formula	method	remark	unrelaxed work of separation [J/m²]
Mo3Ni on amorphous ZrO2	ML-r2SCAN	a learned potential made the glass	2.77
interface between Cr3Mo and a-ZrO2	ML-r2SCAN	a learned potential made the glass	3.18
interface between crystalline Ta3V and a-ZrO2	ML-r2SCAN	a learned potential made the glass	3.79
interface between Lu3Mo and a-SiO2	ML-r2SCAN	a learned potential made the glass	3.11